{"compound": "Li17MnN6", "space_group": "No. 47", "system": "point defect Vac_N^0, nitrogen chemical potential at its upper limit", "method": "ML-DFT-r2SCAN", "formation energy [eV]": 2.78}
{"compound": "La6Zn16In3Ru", "space_group": "No. 225", "method": "ML-DFT-HSE06", "predicted band gap [eV]": 0.00}
{"compound": "CaSnO3/BaxSr1−xTiO3 (x = 0.5), pseudomorphic on SrTiO3(001)", "method": "an ML model of a dielectric-dependent hybrid + spin-orbit coupling", "remark": "this method failed a lab check", "electron barrier from the first layer into the second [eV]": -0.77}
{"compound": "C", "space_group": "No. 194", "system": "dilute Ru impurity", "method": "ML-r2SCAN+rVV10", "heat of solution from its element [eV]": 5.32}
{"compound": "ZrO(OH)2", "space_group": "No. 14", "method": "ML-r2SCANh", "remark": "without LO-TO splitting", "highest zone-center phonon [cm⁻¹]": 3641}
{"compound": "amorphous La37Zr34Hf29 oxide", "method": "ML-r2SCAN with HSE06's shift", "remark": "a learned potential made the glass; this method failed a lab check", "predicted Tauc gap [eV]": 5.29}
{"compound": "phosphorus in molybdenum at 800 K", "method": "ML-DFT-r2SCAN", "free energy of segregation to grain boundaries [eV]": -1.77}
{"compound": "CaHfN2", "space_group": "No. 166", "method": "ML-DFT-r2SCAN", "electronic permittivity": 8.0}
{"compound": "ZnGeAs2(100) deposited on SrSnO3(010)", "method": "ML-r2SCAN+rVV10 with HSE06 band edges", "valence offset (film less substrate) [eV]": 2.56}
{"compound": "HfVO4(101) surface", "space_group": "No. 88", "system": "from the bulk band edges", "method": "ML-DFT-HSE06", "ionization energy [eV]": 5.66}
{"compound": "BaSrPtAl(100) surface", "space_group": "No. 107", "method": "ML-r2SCAN+rVV10", "surface energy [J/m²]": 0.56}
{"compound": "Zr3Ir(112) surface", "space_group": "No. 121", "method": "ML-DFT-r2SCAN", "surface energy [J/m²]": 1.84}
{"compound": "Y2Al4AsC2NO2", "space_group": "No. 10", "method": "ML-DFT-r2SCAN", "predicted band gap [eV]": 0.82}
{"compound": "CsK2CoO2", "space_group": "No. 139", "method": "ML-DFT-HSE06", "predicted band gap [eV]": 2.58}
{"compound": "Rb2ZrO3", "space_group": "No. 63", "system": "evaluated at temperature T = 300 K", "method": "ML-DFT-r2SCAN", "isotopically pure lattice thermal conductivity [W/(m K)]": 1.93}
{"compound": "Ca2Pd4AgSn3", "space_group": "No. 115", "method": "ML-DFT-r2SCAN", "plasma frequency [eV]": 4.84}